ML-r²SCAN gives nickel chromium germanide (NiCrGe2) in P2_1/m an interband ε2 (0.5 eV) of 44.
ML-r²SCAN predicts that Ta2Nb2Co2Rh2W in R-3m has an interband ε2 (0.5 eV) of 78.
ML-r²SCAN predicts that U4PdCu3 intermetallic in Pm has an interband ε2 (0.5 eV) of 101.
ML-r²SCAN gives Hf2MnAl intermetallic in P4/mmm an interband ε2 (0.5 eV) of 18.
ML-r²SCAN gives CaPdAuAl5 in Pmmm an interband ε2 (0.5 eV) of 36.
ML-r²SCAN gives tantalum cobalt silicide (Ta2Co3Si2) in R3m an interband ε2 (0.5 eV) of 15.
ML-r²SCAN predicts that Y3Ag7In2 intermetallic in R-3m has an interband ε2 (0.5 eV) of 114.
ML-r²SCAN predicts that scandium carbide (Sc3C) in P6_322 has an interband ε2 (0.5 eV) of 32.